Surrogate-model predictions

Calculations on interstitial F diffusion in tetragonal STO (space group #140) (singly positive) with ML-estimated r2SCAN yield a migration barrier of 1.81 eV.

With estimated r2SCAN, we obtain for interstitial Ga diffusion in wurtzite zinc oxide (space group #186) (singly positive) a migration barrier of 0.74 eV.

With ML-r2SCAN, we obtain for Sn migration by the interstitial mechanism in GaP (space group F-43m) (zinc-blende, charge +2) a migration barrier of 1.37 eV.

With estimated r2SCAN, we obtain for interstitial Al diffusion in monoclinic hafnia (space group #14) (singly positive) a migration barrier of 2.65 eV.

Calculations on interstitial vanadium diffusion in bulk 2H-tungsten diselenide (space group #194) (doubly positive) with surrogate r2SCAN yield a migration barrier of 1.45 eV.

With ML-estimated r2SCAN, we obtain for vacancy-assisted diffusion of substitutional La on Ga sites in β-gallium(III) oxide (space group #12) (triply negative) a migration barrier of 2.49 eV.

With surrogate HSE06, we obtain for interstitial S diffusion in 4H-silicon carbide (space group #186) (doubly negative) a migration barrier of 1.75 eV.

With ML-predicted r2SCAN, we obtain for interstitial vanadium diffusion in cuprite copper(I) oxide (space group #224) (doubly positive) a migration barrier of 0.86 eV.

Calculations on vacancy-assisted diffusion of substitutional As on O sites in zircon-type ZrSiO4 (space group #141) (singly positive) with estimated HSE06 yield a migration barrier of 2.69 eV.

With ML-HSE06, we obtain for vacancy-assisted diffusion of substitutional Ga on Zr sites in tetragonal zirconium dioxide (space group #137) (net charge -5) a migration barrier of 2.64 eV.

Calculations on interstitial Ge diffusion in bixbyite indium(III) oxide (space group #206) (net charge 0) with surrogate HSE06 yield a migration barrier of 1.14 eV.

With estimated r2SCAN, we obtain for Sn migration by the interstitial mechanism in ZnTe (space group F-43m) (zinc-blende, charge +1) a migration barrier of 0.66 eV.